Machine-learning estimates, not calculations

Mn at an interstitial site complexed with Lu on the Hf site in monoclinic hafnium oxide in P2$_1$/c, #14 was studied in estimated HSE06 (remark: shallow levels aren't counted), where its transition level ε(0/-) measured down from the CBM equals 2 eV.
Mn on La's site next to Nb on La's site in hexagonal La2O3 in P-3m1 was studied in ML-predicted HSE06 (remark: shallow levels aren't counted), where its transition level ε(4+/3+) measured from the VBM equals 0.59 eV.
Au on Si's site next to N on C's site in 3C-SiC in F-43m was studied in estimated HSE06, where its pair binding energy for ($\mathrm{Au_{Si}}$–$\mathrm{N_{C}}$)$^{2-}$ formed from $\mathrm{Au_{Si}}^{2-}$ + $\mathrm{N_{C}}^{+}$ + e⁻ (positive means attraction) equals 1.98 eV.
Si on the Zr site complexed with Re on the Zr site in monoclinic zirconia was studied in ML-estimated HSE06, where its pair binding energy for ($\mathrm{Re_{Zr}}$–$\mathrm{Si_{Zr}}$)$^{-}$ formed from $\mathrm{Re_{Zr}}^{0}$ + $\mathrm{Si_{Zr}}^{-}$ (positive means attraction) equals 0.22 eV.
Within ML-HSE06, $\mathrm{P_{i}}$ diffusion in bixbyite indium oxide (singly positive) is found to have a migration barrier of 1.54 eV.
Cl migration by the interstitial mechanism in Y2O3 in Ia-3 (bixbyite, charge -1) was studied in ML-estimated HSE06, where its migration barrier equals 1.56 eV.
Within ML-HSE06, vanadium at an interstitial site complexed with a vacant O site in cubic scandium oxide is found to have a pair binding energy for ($\mathrm{Va_{O}}$–$\mathrm{vanadium_{i}}$)$^{4+}$ formed from $\mathrm{Va_{O}}^{2+}$ + $\mathrm{vanadium_{i}}^{2+}$ (positive means attraction) of -0.73 eV.
Fe at an interstitial site complexed with Y on the Ge site in α-quartz germanium dioxide in P3$_1$21, #152 was studied in ML-predicted HSE06, where its pair binding energy for ($\mathrm{Y_{Ge}}$–$\mathrm{Fe_{i}}$)$^{0}$ formed from $\mathrm{Y_{Ge}}^{-}$ + $\mathrm{Fe_{i}}^{+}$ (positive means attraction) equals 1.22 eV.
A vacant Si site complexed with Zr on the Si site in hafnium silicate in I4$_1$/amd, #141 was studied in estimated HSE06 (remark: shallow levels aren't counted), where its transition level ε(-/4-) measured down from the CBM equals 4.1 eV.
Within ML-estimated HSE06, Mn on the Al site complexed with C on the N site in wurtzite aluminum nitride (remark: shallow levels aren't counted) is found to have a transition level ε(5+/+) measured from the VBM of 0.09 eV.
Mn at an interstitial site complexed with antisite Ga on the P sublattice in zinc-blende gallium phosphide in F$\bar{4}$3m, #216 was studied in ML-predicted HSE06, where its pair binding energy for ($\mathrm{Ga_{P}}$–$\mathrm{Mn_{i}}$)$^{0}$ formed from $\mathrm{Ga_{P}}^{-}$ + $\mathrm{Mn_{i}}^{+}$ (positive means attraction) equals 1.69 eV.
Within ML-HSE06, Mg on the B site complexed with C on the N site in boron nitride in F$\bar{4}$3m, #216 is found to have a pair binding energy for ($\mathrm{C_{N}}$–$\mathrm{Mg_{B}}$)$^{-}$ formed from $\mathrm{C_{N}}^{0}$ + $\mathrm{Mg_{B}}^{-}$ (positive means attraction) of 0.1 eV.
Within surrogate HSE06, C at an interstitial site complexed with F on the O site in α-quartz silica (remark: shallow levels aren't counted) is found to have an acceptor ionization energy (0/-) of 4.39 eV.
$\mathrm{Sb_{i}}$ diffusion in zinc-blende ZnTe (singly negative) was studied in ML-predicted r²SCAN, where its migration barrier equals 0.81 eV.
La on Ti's site next to Mg on Ti's site in rutile TiO2 in P42/mnm was studied in surrogate HSE06 (remark: shallow levels aren't counted), where its acceptor ionization energy (0/-) equals 0.5 eV.
Interstitial C next to interstitial H in Si2N2O in Cmc21 was studied in ML-estimated HSE06 (remark: shallow levels aren't counted), where its transition level ε(3+/2+) measured down from the CBM equals 6.42 eV.
Within ML-predicted HSE06, a vacant N site complexed with Hf on the Si site in beta-silicon nitride (remark: shallow levels aren't counted) is found to have a transition level ε(+/0) measured from the VBM of 2.33 eV.
Within surrogate HSE06, F on Si's site next to Pd on Si's site in diamond cubic Si in Fd-3m is found to have a pair binding energy for ($\mathrm{F_{Si}}$–$\mathrm{Pd_{Si}}$)$^{2+}$ formed from $\mathrm{F_{Si}}^{2+}$ + $\mathrm{Pd_{Si}}^{0}$ (positive means attraction) of 1.9 eV.
Within ML-predicted HSE06, Mg on Hf's site next to Re on Zr's site in HfZrO4 in Pc (an ordered alloy) is found to have a pair binding energy for neutral defects (positive means attraction) of 5.18 eV.
I on the N site complexed with C on the Ga site in hexagonal gallium nitride was studied in estimated HSE06 (remark: shallow levels aren't counted), where its transition level ε(+/0) measured from the VBM equals 2.98 eV.
Ti on the Ga site complexed with Cd on the Ga site in ZB gallium arsenide was studied in ML-estimated HSE06 (remark: shallow levels aren't counted), where its acceptor ionization energy (0/-) equals 0.98 eV.
Sn on the Al site complexed with Si on the Al site in α-alumina in R$\bar{3}$c, #167 was studied in ML-estimated HSE06, where its pair binding energy for ($\mathrm{Si_{Al}}$–$\mathrm{Sn_{Al}}$)$^{4-}$ formed from $\mathrm{Si_{Al}}^{3-}$ + $\mathrm{Sn_{Al}}^{-}$ (positive means attraction) equals 0.44 eV.
Within ML-predicted HSE06, the Sr–vacancy pair moving on the Be sublattice in wurtzite beryllium oxide (doubly negative) is found to have a migration barrier of 2.42 eV.
Nb on the Ga site complexed with F on the O site in beta-gallium oxide was studied in surrogate HSE06 (remark: shallow levels aren't counted), where its transition level ε(2+/+) measured from the VBM equals 3.03 eV.